Ba₆SrZnB₆Ir₁₀ (Cmcm), (023) slab / ML-r²SCAN+rVV10 / E_surf: 1.01 J m-2
AuGa₂ contact on GaSb(110) / ML-r²SCAN / interface energy: 0.60 J m-2
Mo(110) on top of PbWO₄(101) / ML-r²SCAN+rVV10 with HSE06 band edges / n-SBH: 1.41 eV
amorphous Hf54Si28Te10Mg8 oxide / ML-r²SCAN+rVV10 (remark: a learned potential made the glass) / energy of formation: -3.18 eV per atom
Co₂Si contact on Si(001), with B segregated at the interface / ML-r²SCAN with HSE06 band edges (remark: this method failed a lab check) / n-SBH: 0.64 eV
a-Si₀.₅₅H₀.₂₄C₀.₂₁ (mass density 2.305 g cm⁻³) / ML-r²SCAN+rVV10 (remark: a learned potential made the glass) / Young's modulus: 124 GPa
SmBiCd₂O₆ (R-3) / ML-HSE (remark: 4f levels left out) / predicted energy gap: 2.70 eV
Zr6Ga16Si4Ir9Au (Fm-3m) / ML-r²SCAN / predicted energy gap: 0.00 eV